## Ce2CuSbS5 (P1), neutral Cu vacancy, Cu-rich
ML-DFT (r2SCAN) results
formation energy: 0.57 eV

## MoSi2(110)–GaS monolayer interface
ML-r²SCAN+rVV10 results
unrelaxed work of separation: 0.58 J/m²

## ε-Ni3N(0001)/orthorhombic AlGaN2(100) [wurtzite (11-20)] interface, fit 3
ML-r²SCAN+rVV10 with HSE06 band edges results
remark: this method failed a lab check
electron barrier: 2.04 eV

## ScGa3N4 (Cm), C substitutional on N
ML-r²SCAN with HSE06 band edges results
remark: further charges may be stable
transition level above valence band (0/-1): 1.17 eV

## Ba3Mg3TiRuO10 (C2/c)
ML-DFT (r2SCAN) results
remark: without LO-TO splitting
highest zone-center phonon: 724 cm-1

## BiTeAt (P3m1)
ML-r²SCANh results
predicted band gap: 1.66 eV

## MgTa2O6 (P-1), (001) surface, from the bulk band edges
ML-DFT (r2SCAN) results
ionization potential: 7.69 eV

## α-Ge3N4(10-10)/cubic GaP(110)
ML-r²SCAN+rVV10 with HSE06 band edges results
valence offset (film less substrate): -0.95 eV

## LaZnSn2 (Cmcm), (001)-oriented surface
ML-DFT (r2SCAN) results
adsorption energy of CO by r2SCAN: -0.72 eV

## junction between KNbO3 and La0.5Bi0.5In0.5Y0.5O3, strained to KTaO3 (001)
an ML model of a dielectric-dependent hybrid+SOC results
remark: this method failed a lab check
electron barrier from the first layer into the second: 2.00 eV

## NbMgMn2 (Pmc21)
ML-DFT (r2SCAN) results
predicted band gap: 0.00 eV

## bcc Cs(100)/trigonal ZrS2(0001) interface
ML-r²SCAN+rVV10 with HSE06 band edges results
remark: this method failed a lab check
electron barrier: 0.22 eV

## zinc selenide (F-43m), Zn vacancy migration, ion charge: 2, path: the easiest
ML-r²SCAN on a learned potential's paths results
migration barrier: 1.23 eV

## RbMgGaF6 (P-421c)
ML-hybrid DFT (HSE06) results
predicted band gap: 8.52 eV

## NiFeY2Cr2O8 (Imm2)
ML-DFT (r2SCAN) results
bulk modulus: 184 GPa

## MnPaTiO6 (C2/c), (20-1)-oriented surface
ML-r²SCAN+U results
ionization potential: 6.51 eV